Neural-network predictions for materials that may not exist

Task: estimate the ML-DFT (r2SCAN) result for O2N3 in Pnnm.
Answer: optical dielectric constant 2.7

Q: What does ML-r2SCAN+rVV10 give for In₂Te₂Se(101) in Imm2?
A: The IP is 5.8 eV.

Q: What does an ML model of a dielectric-dependent hybrid + spin-orbit coupling give for β-Al0.25In0.25Ga1.5O3/β-Al0.75Ga1.25O3 on β-Al0.75In0.5Ga0.75O3(001) (remark: this method failed a lab check)?
A: The valence band offset of β-Al₀.₂₅In₀.₂₅Ga₁.₅O₃ with respect to β-Al₀.₇₅Ga₁.₂₅O₃ is 0.0 eV.

Q: What does ML-r2SCAN+rVV10 give for CsPaAs₂(202̄1) in P6₃/mmc (from the bulk band edges)?
A: The IP is 3.6 eV.

Task: estimate the ML-r2SCAN+rVV10 result for the neutral Se vacancy in Y₂ZnSe₄ in Pnma (Se-rich conditions).
Answer: defect formation enthalpy ΔHf 4.1 eV

Task: estimate the ML-DFT (r2SCAN) result for Ca₂HfTiTe₄Pd₄ in R3̄.
Answer: G-modulus 27 GPa

Task: estimate the ML-r2SCAN+rVV10 result for La3SbAsO in P21/m.
Answer: bare plasma frequency ωpl 1.8 eV

Task: estimate the ML-DFT (r2SCAN) result for Fe₇₈Ta₁₁B₆Si₅ glass (remark: a learned potential made the glass).
Answer: volumetric mass density 8.9 g/cm3